# Values estimated by a neural network (not calculations)

| Formula | Space group | Case | Theory | Remark | Result |
|---|---|---|---|---|---|
| Mg3AgIn12 | P4/mmm | neutral In vacancy, In-rich | ML-r²SCAN | - | formation energy 0.02 eV |
| Sc4Ni3Te4Pt2O24 | P1 | - | ML-r2SCAN+U | without LO-TO splitting | ω_max(Γ) 764 cm-1 |
| Rb2HgO2(001) covered by CoGa3(111), lattice match 2 | - | - | ML-r2SCAN+rVV10 | this method failed a lab check | work of separation (WoS) 0.48 J m⁻² |
| MgPo2 | Pa-3 | interstitial H, in the growth that favours it most | ML-r2SCAN+rVV10 with HSE06 band edges | further charges may be stable | defect formation energy E^f for a mid-gap Fermi level 1.67 eV |
| (001) SrCuCrF6 surface | #19 | from the bulk band edges | ML-r2SCAN+U | - | ionisation energy 4.78 eV |
| Ce3Y3Al2Zn2S14 | #2 | - | ML-HSE06+D3 | without LO-TO splitting | ω_max(Γ) 492 cm-1 |
| Zr6Ga6Ag2Pt | #127 | - | ML-r²SCAN | - | unscreened plasma frequency 2.08 eV |
| SmTaO4 | P2/c | Ta on Sm's site | ML-r2SCAN with HSE06 band edges | further charges may be stable; 4f levels left out | (0/−) acceptor level above the valence band 5.02 eV |
| ordered Ba0.5Sr0.5ZrB2O6 | #25 | - | ML-r2SCAN+rVV10 | - | heat of formation -3.21 eV per atom |
| Rb2TeCl6(111) covered by Gd2O3(110) | - | - | ML-r2SCAN+rVV10 | this method failed a lab check | work of separation (WoS) 0.48 J m⁻² |
| BiYO3/Ba0.5Sr0.5Zr0.25Hf0.75O3 heterojunction on BiYO3(001) | - | - | an ML model of a dielectric-dependent hybrid+SOC | this method failed a lab check | valence band lineup (BiYO3 measured from Ba0.5Sr0.5Zr0.25Hf0.75O3) 1.24 eV |
| β-(AlxGa1−x)2O3 (x = 0.375)/β-(AlxGa1−x)2O3 (x = 0.75) heterojunction on β-Ga2O3(010) | - | - | an ML model of a dielectric-dependent hybrid+SOC | this method failed a lab check | valence band lineup (β-Al0.75Ga1.25O3 measured from β-Al1.5Ga0.5O3) 0.15 eV |
| Cd3Co on amorphous ZrO2 | - | - | ML-r²SCAN | a learned potential made the glass; this method failed a lab check | gate electrode EWF 3.89 eV |
| CaYON | #6 | - | ML-r²SCAN | - | optical permittivity ε_opt 5.09 |
| Ba0.5Pb0.5Hf0.25Ti0.75O3/SrZrxHf1−xO3 (x = 0.75) heterojunction on BiSc0.75In0.25O3(001) | - | - | an ML model of a dielectric-dependent hybrid+SOC | this method failed a lab check | valence band lineup (Ba0.5Pb0.5Hf0.25Ti0.75O3 measured from SrZr0.75Hf0.25O3) 1.14 eV |
| Cd(0001) bonded to rhombohedral perovskite-type LaAlO3(11−20) | - | - | ML-r2SCAN+rVV10 with HSE06 band edges | - | electron barrier height 1.25 eV |
| AgSbS(AsS4) | #15 | - | ML-r²SCAN | - | heat of formation -0.08 eV per atom |
| Sr4Ta3IrSi4 | #6 | - | ML-r2SCAN+rVV10 | - | estimated electronic band gap 0.00 eV |
| ZrRu on AlGaSb2(110) | - | - | ML-r²SCAN | - | areal energy density of the interface 0.57 J m⁻² |
| P4/mmm MnAl(001) on I-42m Ag2BaGeS4(001), fit 2 | - | - | ML-r2SCAN+rVV10 with HSE06 band edges | this method failed a lab check | electron barrier height 0.81 eV |
| amorphous Hf60Sc26Al14 oxynitride with 40% N | - | - | ML-r2SCAN+rVV10 | a learned potential made the glass | formation energy relative to the pure elements -2.85 eV per atom |
| VCr3Mo4W2C2 | C222 | - | ML-r²SCAN | - | estimated electronic band gap 0.00 eV |
| two-layer Nb2CuSe4 | - | - | ML-r2SCAN+rVV10 | this method failed a lab check | reversible work of separation per unit interface area 0.402 J m⁻² |
| (001) Cu2HgBe2O6 surface | #1 | from the bulk band edges | ML-r²SCAN | - | ionisation energy 6.03 eV |
| a-In0.65Zn0.31Sn0.04Ox | - | - | ML-r2SCAN+rVV10 | a learned potential made the glass | formation energy relative to the pure elements -1.71 eV per atom |
| Ca2MnGa3Ge | P-3m1 | (0001) surface | ML-PBEsol | - | surface formation energy 0.91 J m⁻² |
| Si1−xGex (x = 0.40625)/Sn1−xGex (x = 0.5625) heterojunction on Si(001) | - | - | ML-HSE06+SOC | this method failed a lab check | conduction band lineup (Sn0.4375Ge0.5625 measured from Si0.59375Ge0.40625) 0.03 eV |
| a-Se0.45Si0.27As0.19S0.09 | - | - | ML-r2SCAN+D3 | a learned potential made the glass | energy of formation (E_form) -0.29 eV per atom |
| HgxCd1−xTe (x = 0.6875)/CdS0.1875Se0.0625Te0.75 heterojunction on CdTe(001) | - | - | ML-HSE06+SOC | this method failed a lab check | conduction band lineup (CdS0.1875Se0.0625Te0.75 measured from Hg0.6875Cd0.3125Te) 0.59 eV |
| Co0.67Si0.15Al0.11Cu0.07 amorphous alloy | - | - | ML-r²SCAN | a learned potential made the glass | density ρ 7.50 g/cm^3 |
| InAs1−xPx (x = 0.25)/InAs heterojunction on ZnTe(001) | - | - | ML-HSE06+SOC | this method failed a lab check | conduction band lineup (InAs measured from InAs0.75P0.25) -0.12 eV |
| Cs5Au5HgBi4 | #12 | temperature: 300 K | ML-r²SCAN | - | kL (no isotope scattering) 0.240 W/mK |